# Surrogate-model predictions

ML-r2SCAN meta-GGA run on La2ScAlS6(010) slab in P2_1/c, no. 14, from the bulk band edges finished: electron affinity = 4.02 eV
ML-r2SCAN meta-GGA run on SnS2 (tin disulfide) in I-42d, no. 122, (001)-oriented surface, from the bulk band edges finished: electron affinity = 4.55 eV